Machine-learning estimates, not calculations

Formula, Method, Remark, W_sep [J/m²]
TaN (100) (Fm-3m) covered by IrGe4 (0001) (P3_121), surrogate r²SCAN+rVV10, -, 2.2
TbMg (100) (Pm-3m) covered by LaCu2 (0001) (P6/mmm), surrogate r²SCAN+rVV10, -, 2.5
Ta2O5 (100) (C2/c) covered by LuPd (111) (Pm-3m), surrogate r²SCAN+rVV10, this method failed a lab check: work of separation, 1.8
Li (100) (Im-3m) covered by Nb5Si3 (110) (I4/mcm), surrogate r²SCAN+rVV10, -, 2.3
SrN2O6 (110) (Pa-3) covered by ZnTe (110) (F-43m), surrogate r²SCAN+rVV10, -, 0.2
La (111) deposited on fluorite-structured ThO2 (111), surrogate r²SCAN+rVV10, this method failed a lab check: a work of adhesion's change between two substrates, 1.1
VIr3 (111) (Pm-3m) covered by Pt2Si (101) (I4/mmm), surrogate r²SCAN+rVV10, -, 3.4
Sn (100) deposited on Si3N4 (10−10) (β-silicon nitride type), surrogate r²SCAN+rVV10, this method failed its lab check, 1
Ag2SiS3 (10-1) (P2_1/c) covered by PtTe (0001) (R-3m), surrogate r²SCAN+rVV10, this method failed a lab check: work of separation, 0.4
Ga (010) deposited on CuAl2-structured Ta2Si (101), surrogate r²SCAN+rVV10, "this method has passed no lab check, and failed one on pairs that react", 3.1
MnAs (10-10) (P6_3/mmc) covered by Ni3Sn4 (20-1) (C2/m), surrogate r²SCAN+rVV10, -, 1.7
FeNi (100) (P4/mmm) covered by PdGe (101) (Pnma), surrogate r²SCAN+rVV10, -, 3.5
Ni3Se2 (01-12) (R32) covered by HfB12 (110) (Fm-3m), surrogate r²SCAN+rVV10, -, 2.3
ZrC (100) (Fm-3m) covered by PtAl (110) (P2_13), surrogate r²SCAN+rVV10, -, 2.6
HoRh (110) (Pm-3m) covered by Pt2Si (100) (I4/mmm), surrogate r²SCAN+rVV10, -, 3.4
SrCl2 (111) (Fm-3m) covered by Hf (0001) (P6_3/mmc), surrogate r²SCAN+rVV10, this method failed a lab check: work of separation, 0.7